Compound & Symmetry & Case & Functional & Remark & Result \\
\hline
La3CoInSe7 & P1 & - & ML-HSE06 & - & predicted band gap 2.2 eV \\
Ga$_{2}$PtAl$_{3}$Ca$_{3}$ & P$\bar{6}$2m, no. 189 & - & ML-r²SCAN & - & free-carrier plasma frequency 4.0 eV \\
amorphous Si50La37Ca13 oxide & - & - & ML-r2SCAN with HSE06's shift & a learned potential made the glass; this method failed a lab check & predicted optical band gap (Tauc) 6.3 eV \\
AgSbSeO$_{2}$F$_{6}$ & P2$_{1}$/c, no. 14 & (10$\bar{1}$) surface, from the bulk band edges & ML-r²SCAN & - & ionisation energy 7.5 eV \\
V$_{8}$AlN$_{9}$ & R$\bar{3}$m, no. 166 & (10$\bar{1}$7) surface & ML-r2SCAN+rVV10 & - & work function φ 4.0 eV \\
RbTbBeTe3 & Cmcm & - & ML-r2SCAN+rVV10 & - & G 14 GPa \\
Ba$_{4}$As$_{2}$Se & Fd$\bar{3}$m, no. 227 & - & ML-r2SCAN+rVV10 & - & G 5 GPa \\
AgMg(110) on TiC(110) (rock salt structure) & - & - & ML-r2SCAN+rVV10 & this method failed a lab check & ideal work of separation 2.8 J m-2 \\
NiSiS & Pca2$_{1}$, no. 29 & - & ML-r²SCAN & without LO-TO splitting & highest Γ-point phonon frequency 458 cm⁻¹ \\
R-3m LaCuO2(01-12) on Fd-3m TiW(111) [bcc (111)] & - & - & ML-r2SCAN+rVV10 & this method failed a lab check & ideal work of separation 2.7 J m-2 \\
P4/nmm Ta2Se(001) on P63mc AlN(10-10) & - & - & ML-r2SCAN+rVV10 with HSE06 band edges & this method failed a lab check & Schottky barrier height for electrons 3.3 eV \\
Ca7MgMn4V4O24 & P21/m & - & ML-r2SCAN+U & - & bulk modulus K 162 GPa \\
LaPt$_{5}$ on BAs(001) & - & - & ML-r2SCAN with HSE06 band edges & this method failed a lab check & Schottky barrier height for electrons 1.4 eV \\
CaAcAl4 & Pmma & - & ML-r²SCAN & - & bulk modulus K 55 GPa \\
high-temperature monoclinic BiPO$_{4}$ & - & Pb incorporated on the Bi sublattice & ML-HSE06 & further charges may be stable & (0/-1) defect level above the top of the valence band 1.1 eV \\
C$_{5}$H$_{10}$N$_{2}$O$_{6}$ & P2$_{1}$, no. 4 & - & ML-r2SCAN+rVV10 & - & m$_{e}$* 8 m₀ \\
GaTeI & Pnnm, no. 58 & Sb incorporated on the Te sublattice & an ML model of the study of a defect (r2SCAN+rVV10, against HSE06's band edges, with one trapped carrier's self-interaction removed) & further charges may be stable & mid-gap defect formation energy in the most favourable chemical-potential limit 0.5 eV \\
Bi$_{3}$VTa$_{7}$Sr$_{21}$O$_{43}$ & P1, no. 1 & - & ML-r²SCAN & - & G 46 GPa \\
ML GeSe on an As(01$\bar{1}$2) electrode & - & - & ML-r2SCAN+rVV10 & - & unrelaxed work of separation W$_{sep}$ 0.4 J m-2 \\
HfRh4Ir & F-43m & - & ML-r²SCAN & - & free-carrier plasma frequency 5.1 eV \\
ZrCl$_{2}$(0001) (R3m)/SrAu$_{2}$O$_{4}$(100) (I4$_{1}$/a) heterostructure & - & - & ML-r2SCAN+rVV10 with HSE06 band edges & - & ΔE$_{v}$ (ZrCl$_{2}$ relative to SrAu$_{2}$O$_{4}$) 2.0 eV \\
La2Cr6Ga3Te13Pb & P3m1 & - & ML-r2SCAN+rVV10 & - & free-carrier plasma frequency 1.0 eV \\
Fm-3m CaO(100) on Pm-3m CsCl(110) & - & - & ML-r2SCAN+rVV10 with HSE06 band edges & - & ΔE$_{v}$ (CaO relative to CsCl) 1.7 eV \\
Ca$_{2}$N on Si(110), with interfacial Ga & - & - & ML-r2SCAN with HSE06 band edges & this method failed a lab check & Schottky barrier height for electrons 0.7 eV \\